Estimates, from a fitted model

ML-estimated band gap [eV]:
CsIn<sub>0.25</sub>Al<sub>0.75</sub>Se<sub>2</sub> = 3.01
cubic Cd<sub>0.5</sub>Sr<sub>0.5</sub>O [#225] = 2.90
tetragonal Ba<sub>2</sub>MnAg<sub>1.83</sub>Cl<sub>0.03</sub>Se<sub>2</sub>O<sub>2</sub> [#139] = 1.22
Li<sub>2.4</sub>Cu<sub>0.6</sub>GaP<sub>2</sub> = 1.77
Zn<sub>0.98</sub>Fe<sub>0.02</sub>O = 3.33
Ba4ZnRe2O12 = 2.62
Ga<sub>0.2</sub>Sb<sub>1.8</sub>Te<sub>0.3</sub> = 0.40
GeH<sub>3</sub>I = 4.55
NbMnHoSe<sub>3</sub> = 0.81
Ga6SnTe10 = 1.12
ZnGeAg<sub>2</sub>Te<sub>4</sub> = 0.80
Y<sub>0.9</sub>Lu<sub>0.1</sub>HSO<sub>5</sub> = 7.02
ZnLa<sub>2</sub>Se<sub>4</sub> = 1.99
Ba<sub>1.95</sub>Sr<sub>0.05</sub>AsSbSe<sub>5</sub> = 1.39
MgSi<sub>2</sub>NiO<sub>6</sub> = 5.21
Cd<sub>3</sub>Te<sub>2</sub>Br<sub>0.1</sub>Cl<sub>1.9</sub> = 2.57
ZnIn<sub>2</sub>S<sub>3.92</sub>O<sub>0.08</sub> = 2.71
CsTi0.3W1.7O6 = 3.31
Ca<sub>0.01</sub>Cd<sub>0.99</sub>Br<sub>2</sub> = 4.70
orthorhombic PbInTlS<sub>4</sub> [#62] = 1.53
Pb<sub>2</sub>KBr<sub>5</sub> = 3.47
Nd<sub>3</sub>WCl<sub>2.82</sub>Re<sub>0.18</sub>O<sub>6</sub> = 2.43
MnMgDy<sub>2</sub>S<sub>6</sub> = 1.72
Mg<sub>2</sub>Ge<sub>0.22</sub>Si<sub>0.78</sub> = 0.76